According to ML-DFT (r2SCAN), La2RhIn (space group Fm-3m) has a R(633 nm) of 47.0 %. According to ML-DFT (r2SCAN), Mn3NC (space group Pm-3m, #221) has a R(633 nm) of 48.9 %. At the ML-DFT (r2SCAN) level, CaAs2NbO8 (space group Cmmm) shows a R(633 nm) of 11.3 %. At the ML-DFT (r2SCAN) level, Y2Pd3CoSi4 (space group P-4m2) shows a R(633 nm) of 51.0 %. According to ML-DFT (r2SCAN), Ca3Rh2Ag9 (space group Immm) has a R(633 nm) of 62.9 %. According to ML-DFT (r2SCAN), Th9Sc2Si4Ge3 (space group R-3, #148) has a R(633 nm) of 53.9 %. At the ML-DFT (r2SCAN) level, Al5RhMg4 (space group P4/mmm, #123) shows a R(633 nm) of 73.7 %. At the ML-DFT (r2SCAN) level, Co2Pt5Zn (space group Immm, #71) shows a R(633 nm) of 66.1 %.